Approximate values from a learned model for materials that may not exist (not simulated directly).

formula & functional & remark & result \\
\hline
Sc3Si5/GaN(0001) metal-semiconductor junction & ML-DFT (r2SCAN) & - & interface energy per unit area -0.2 J/m2 \\
Li2Te(111) on XeF2(110) & ML-r2SCAN+rVV10 with HSE06 band edges & - & ΔEv (Li2Te relative to XeF2) 2.6 eV \\
XeF2(101) on AgCoO2(10-10) & ML-r2SCAN+rVV10 with HSE06 band edges & - & ΔEv (XeF2 relative to AgCoO2) -1.5 eV \\
non-crystalline Se0.81Si0.14Ga0.05 & ML-r2SCAN+rVV10 & a learned potential made the glass & dens. 3.9 g cm⁻³ \\